A neutral vacant Ca site in CaPdAs$_{2}$ (No. 63) (Ca-rich chemical potentials) was studied in ML-r2SCAN meta-GGA, where its formation energy E$_{f}$ equals 3.62 eV.
A neutral vacant Si site in GeSiSe$_{4}$ (No. 82) (Si-rich chemical potentials) was studied in ML-r2SCAN meta-GGA, where its formation energy E$_{f}$ equals 2.99 eV.
A neutral vacant Cu site in CuMo$_{6}$S$_{8}$ (No. 148) (Cu-rich chemical potentials) was studied in ML-r2SCAN meta-GGA, where its formation energy E$_{f}$ equals 0.56 eV.
Within ML-r²SCAN+rVV10, a neutral vacant Te site in Li$_{2}$ScSn$_{3}$Te$_{5}$ (No. 3) (Te-rich chemical potentials) is found to have a formation energy E$_{f}$ of 1.94 eV.
A neutral Pd vacancy in Mn2Pd5Sn (Cmmm) (Pd-rich) was studied in ML-r2SCAN meta-GGA, where its formation energy E$_{f}$ equals 1.51 eV.
Within ML-r2SCAN meta-GGA, a neutral vacant S site in CeScS$_{3}$ (No. 62) (S-rich chemical potentials) is found to have a formation energy E$_{f}$ of 4.26 eV.
Within ML-r2SCAN meta-GGA, a neutral O vacancy in Sc7Al(AsO4)8 (I-42m) (O-rich) is found to have a formation energy E$_{f}$ of 2.10 eV.
Within ML-r2SCAN meta-GGA, a neutral vacant Al site in AlMo$_{3}$N$_{2}$ (No. 194) (Al-rich chemical potentials) is found to have a formation energy E$_{f}$ of 2.30 eV.
A neutral vacant Si site in ZnSi$_{2}$ (No. 194) (Si-rich chemical potentials) was studied in ML-r2SCAN meta-GGA, where its formation energy E$_{f}$ equals 0.29 eV.
A neutral vacant Cd site in LaPdCd$_{4}$ (No. 63) (Cd-rich chemical potentials) was studied in ML-r2SCAN meta-GGA, where its formation energy E$_{f}$ equals 0.99 eV.
A neutral vacant Co site in Co$_{5}$Ge (No. 67) (Co-rich chemical potentials) was studied in ML-r2SCAN meta-GGA, where its formation energy E$_{f}$ equals 0.73 eV.
A neutral N vacancy in ThZr2N3 (P-3m1) (N-rich) was studied in ML-r2SCAN meta-GGA, where its formation energy E$_{f}$ equals 3.71 eV.